Approximate values: calculated results with some random noise added.

Note that the approximate r2SCAN (VASP, relaxed) change in n-type Schottky barrier height for Sb_Ge at film site 5 of the a-Ti$_{0.50}$(Si,Ge)0.50/Si$_{0.5}$Ge$_{0.5}$ contact (wide sample 9, neighbors: 2 Ti, 2 Ge, 2 Si) is about -0.05 eV.
In approximate HSE06 (VASP, unrelaxed, k points: 2), the change in n-type Schottky barrier height associated with the phosphorus dopant replacing silicon at site 3 of plane 2, next to 1 Ti, 2 Ge and 2 Si atoms, at the interface between Si$_{0.5}$Ge$_{0.5}$ and amorphous Ti$_{0.62}$(Si,Ge)0.38 (sample 2) is -0.2 eV.
The approximate HSE06 + spin-orbit coupling result for the change in n-type Schottky barrier height of the B-doped a-Ti$_{0.50}$Si$_{0.50}$/Si contact (sample 6, dopant on Si site 1 in plane 4, with 4 Si neighbors) is 0.78 eV.
The approximate r2SCAN (VASP, relaxed, spin orbit: False) change in n-type Schottky barrier height for the In dopant occupying void site 3, surrounded by 3 Ti and 8 Si atoms, in the film of amorphous-Ti$_{0.50}$Si$_{0.50}$-on-Si contact sample 25 is 0.26 eV.
Approximate r2SCAN (VASP, relaxed, spin orbit: False) change in n-type Schottky barrier height for the B-doped a-Hf$_{0.50}$Si$_{0.50}$/Si contact (sample 1, dopant on Si site 1 in plane 2, with 4 Si neighbors): about 0.35 eV.
Applied to S substituting for Si in the film (site 1, 2 Ti and 2 Si neighbors) of the amorphous Ti$_{0.50}$Si$_{0.50}$/Si contact (wide sample 9), approximate HSE06 (VASP, unrelaxed, k points: 2) gives the change in n-type Schottky barrier height as about -0.18 eV.
[approximate r2SCAN (Ansatz, on VASP's structure, k points: 4)] The change in n-type Schottky barrier height for a-Ti$_{0.62}$(Si,Ge)0.38/Si$_{0.5}$Ge$_{0.5}$ (contact sample 2, dopant: Al on Ge, plane 3, site 4, NN: 3 Ge, 1 Si) is 0.6 eV.
For the P-doped a-Ti$_{0.33}$Si$_{0.67}$/Si contact (sample 3, dopant on Si site 1 in plane 4, with 4 Si neighbors), the change in n-type Schottky barrier height at the approximate r2SCAN (VASP, relaxed) level of theory is about -1.00 eV.
Applied to substitutional P on Si site 1 (2 Ge and 2 Si neighbours) in plane 4 of the a-Ti$_{0.50}$(Si,Ge)0.50/Si$_{0.5}$Ge$_{0.5}$ contact (wide sample 4), approximate HSE06 + spin-orbit coupling gives the change in n-type Schottky barrier height as about -0.23 eV.
For Sb for Si in plane 1 (site 1, with 3 Ge and 1 Si as neighbours) at a contact of amorphous Ti0.50(Si,Ge)0.50 on Si0.5Ge0.5, sample 15, the change in n-type Schottky barrier height expected from approximate r2SCAN (Ansatz, unrelaxed) is about -0.5 eV.
In the case of Ga for Si in plane 2 (site 6, with 2 Ti and 4 Si as neighbours) at a contact of amorphous Ti0.50Si0.50 on Si, wide sample 3, the change in n-type Schottky barrier height from approximate HSE06 (VASP, unrelaxed, spin: True) is about 0.00 eV.
The change in n-type Schottky barrier height that approximate r2SCAN (VASP, relaxed) assigns to the Al dopant occupying void site 2, surrounded by 1 Mo and 5 Si atoms, in the film of amorphous-Mo$_{0.33}$Si$_{0.67}$-on-Si contact sample 3 is -0.19 eV.
Here the change in n-type Schottky barrier height for the Sb-for-Si substitution in layer 1 of a-Ti$_{0.50}$Si$_{0.50}$/Si interface sample 7 (site 3, NN: 4 Ti + 2 Si) is given by approximate r2SCAN (VASP, unrelaxed) as about -0.1 eV.
The approximate r2SCAN (Ansatz, unrelaxed) data give the change in n-type Schottky barrier height for B for Si in plane 3 (site 1, with 4 Si as neighbours) at a contact of amorphous Ti0.50Si0.50 on Si, sample 16 as about 0.4 eV.
Entry for a substitutional sulfur impurity at the a-Ti$_{0.50}$(Si,Ge)0.50-on-Si$_{0.5}$Ge$_{0.5}$ contact (sample 10, atomic plane 2, Si site 1, first shell of 3 Ge and 1 Si): approximate HSE06 (VASP, unrelaxed) change in n-type Schottky barrier height = about -0.31 eV.
If you need the change in n-type Schottky barrier height for a-Ti$_{0.50}$(Si,Ge)0.50/Si$_{0.5}$Ge$_{0.5}$ (contact sample 4, dopant: Ga on Ge, plane 4, site 3, NN: 1 Ge, 3 Si), approximate r2SCAN (VASP, unrelaxed, k points: 2) gives about 0.7 eV.
Approximate r2SCAN (Ansatz, unrelaxed, cells: 4) | the phosphorus dopant replacing silicon at site 1 of plane 1, next to 2 Ti, 1 Ge and 3 Si atoms, at the interface between Si$_{0.5}$Ge$_{0.5}$ and amorphous Ti$_{0.50}$(Si,Ge)0.50 (sample 4) | change in n-type Schottky barrier height | about 0.00 eV
We report the approximate HSE06 + spin-orbit coupling change in n-type Schottky barrier height for substitutional Se on Si site 2 (5 Ti and 3 Si neighbors) in the film of the amorphous Ti$_{0.50}$Si$_{0.50}$/Si contact (sample 1) as about 0.04 eV.
